H-terminated diamond (111) contacted by GdSi₂ by ML-r2SCAN meta-GGA => interface energy -0.24 J/m^2